the In0.25Ga0.75P0.9375Sb0.0625/ZnMgSe (Zn content 25%) heterojunction, strained to GaAs (001) was studied in ML-HSE06 + SOC (remark: this method failed a lab check), where its hole barrier from the first layer into the second equals 1.27 eV.
Within ML-HSE06 + SOC, the In0.375Ga0.625As0.4375Sb0.5625/In0.5625Al0.4375As0.5Sb0.5 heterojunction, strained to In0.125Al0.875Sb (001) (remark: this method failed a lab check) is found to have a hole barrier from the first layer into the second of 0.30 eV.
the Al0.875Ga0.125As0.625Sb0.375/AlGaSb (Al content 56.25%) heterojunction, strained to InAs (110) was studied in ML-HSE06 + SOC (remark: this method failed a lab check), where its hole barrier from the first layer into the second equals -0.39 eV.
Within ML-HSE06 + SOC, the SiGe (Ge content 65.625%)/MgSeTe (Te content 50%) heterojunction, strained to InP (001) (remark: this method failed a lab check) is found to have a hole barrier from the first layer into the second of 1.31 eV.
In0.125Ga0.875As0.625P0.375/Al0.125Ga0.875As on In0.625Al0.3125Ga0.0625P(001) was studied in ML-HSE06 + SOC (remark: this method failed a lab check), where its hole barrier from the first layer into the second equals -0.05 eV.
the GaAsP (P content 12.5%)/InAlP (In content 25%) heterojunction, strained to GaAs (001) was studied in ML-HSE06 + SOC (remark: this method failed a lab check), where its hole barrier from the first layer into the second equals 0.79 eV.
Within ML-HSE06 + SOC, the AlAs/Al0.8125Ga0.1875As0.875Sb0.125 heterojunction, strained to AlP (001) (remark: this method failed a lab check) is found to have a hole barrier from the first layer into the second of -0.42 eV.
Within ML-HSE06 + SOC, the AlAsP (P content 81.25%)/MgSSe (Se content 50%) heterojunction, strained to Si (001) (remark: this method failed a lab check) is found to have a hole barrier from the first layer into the second of 1.21 eV.
the GaAsSb (Sb content 93.75%)/MgS heterojunction, strained to GaAs (110) was studied in ML-HSE06 + SOC (remark: this method failed a lab check), where its hole barrier from the first layer into the second equals 2.54 eV.
Within ML-HSE06 + SOC, In0.25Al0.6875Ga0.0625N/Al0.875Ga0.125N on AlN(0001) (remark: this method failed a lab check) is found to have a hole barrier from the first layer into the second of 0.66 eV.
the In0.1875Al0.8125As0.8125Sb0.1875/AlInAs (Al content 62.5%) heterojunction, strained to GaAs (001) was studied in ML-HSE06 + SOC (remark: this method failed a lab check), where its hole barrier from the first layer into the second equals 0.18 eV.
the InAs0.625P0.1875Sb0.1875/HgMgSe (Hg content 18.75%) heterojunction, strained to ZnTe (001) was studied in ML-HSE06 + SOC (remark: this method failed a lab check), where its hole barrier from the first layer into the second equals 1.37 eV.
Within ML-HSE06 + SOC, GaSb/In0.375Ga0.625As0.8125P0.1875 on GaSb(001) (remark: this method failed a lab check) is found to have a hole barrier from the first layer into the second of 0.36 eV.
Within ML-HSE06 + SOC, the In0.1875Al0.8125As0.5625Sb0.4375/Al0.5625Ga0.4375As0.625Sb0.375 heterojunction, strained to GaAs (110) (remark: this method failed a lab check) is found to have a hole barrier from the first layer into the second of 0.02 eV.
Within ML-HSE06 + SOC, the Si0.59375Ge0.375Sn0.03125/SiGe (Ge content 6.25%) heterojunction, strained to Si0.9375Sn0.0625 (001) (remark: this method failed a lab check) is found to have a hole barrier from the first layer into the second of 0.31 eV.
Within ML-HSE06 + SOC, the GaSb/InAlAs (In content 50%) heterojunction, strained to InP (001) (remark: this method failed a lab check) is found to have a hole barrier from the first layer into the second of 1.15 eV.
the GaP/Al0.5Ga0.5As0.75P0.25 heterojunction, strained to GaAs0.3125P0.6875 (001) was studied in ML-HSE06 + SOC (remark: this method failed a lab check), where its hole barrier from the first layer into the second equals -0.15 eV.
the InGaAs (In content 12.5%)/Al0.5Ga0.5As0.375Sb0.625 heterojunction, strained to AlSb (001) was studied in ML-HSE06 + SOC (remark: this method failed a lab check), where its hole barrier from the first layer into the second equals 0.05 eV.
Within ML-HSE06 + SOC, the In0.625Al0.375As0.875P0.125/In0.125Al0.875As0.5Sb0.5 heterojunction, strained to In0.82Al0.18As (001) (remark: this method failed a lab check) is found to have a hole barrier from the first layer into the second of -0.18 eV.
the Ge/CdSTe (Te content 18.75%) heterojunction, strained to InP (001) was studied in ML-HSE06 + SOC (remark: this method failed a lab check), where its hole barrier from the first layer into the second equals 1.38 eV.
Within ML-HSE06 + SOC, the MgS0.25Se0.625Te0.125/In0.6875Al0.3125As0.875P0.125 heterojunction, strained to InP (001) (remark: this method failed a lab check) is found to have a hole barrier from the first layer into the second of -1.26 eV.
the CdSe/HgMgSe (Hg content 31.25%) heterojunction, strained to GaSb (110) was studied in ML-HSE06 + SOC (remark: this method failed a lab check), where its hole barrier from the first layer into the second equals 0.21 eV.
the Ge/SiGe (Ge content 6.25%) heterojunction, strained to Si0.59Ge0.41 (001) was studied in ML-HSE06 + SOC (remark: this method failed a lab check), where its hole barrier from the first layer into the second equals 0.81 eV.
Within ML-HSE06 + SOC, the CdTe/HgMgTe (Hg content 56.25%) heterojunction, strained to MgSe0.3125Te0.6875 (001) (remark: this method failed a lab check) is found to have a hole barrier from the first layer into the second of 0.01 eV.
Within ML-HSE06 + SOC, GaAs0.6875Sb0.3125/AlSb on InP(001) (remark: this method failed a lab check) is found to have a hole barrier from the first layer into the second of -0.05 eV.
Within ML-HSE06 + SOC, the InAs0.125P0.75Sb0.125/GaSb heterojunction, strained to GaSb (110) (remark: this method failed a lab check) is found to have a hole barrier from the first layer into the second of -0.64 eV.
Within ML-HSE06 + SOC, the ZnCdSe (Zn content 31.25%)/In0.8125Ga0.1875As0.6875P0.3125 heterojunction, strained to AlP (001) (remark: this method failed a lab check) is found to have a hole barrier from the first layer into the second of -0.78 eV.
the AlGaAs (Al content 12.5%)/GaAsP (P content 62.5%) heterojunction, strained to In0.49Ga0.51As (001) was studied in ML-HSE06 + SOC (remark: this method failed a lab check), where its hole barrier from the first layer into the second equals 0.05 eV.
Within ML-HSE06 + SOC, the InAlAs (In content 31.25%)/InAlAs (In content 81.25%) heterojunction, strained to In0.5625Al0.4375P (001) (remark: this method failed a lab check) is found to have a hole barrier from the first layer into the second of -0.41 eV.
the GaAsP (P content 18.75%)/In0.4375Ga0.5625As0.1875P0.8125 heterojunction, strained to AlP (001) was studied in ML-HSE06 + SOC (remark: this method failed a lab check), where its hole barrier from the first layer into the second equals 0.24 eV.
Within ML-HSE06 + SOC, the AlGaP (Al content 68.75%)/InGaAs (In content 12.5%) heterojunction, strained to GaP (001) (remark: this method failed a lab check) is found to have a hole barrier from the first layer into the second of -1.18 eV.
the In0.6875Al0.25Ga0.0625As/InAlAs (In content 75%) heterojunction, strained to Al0.5625Ga0.4375Sb (001) was studied in ML-HSE06 + SOC (remark: this method failed a lab check), where its hole barrier from the first layer into the second equals 0.02 eV.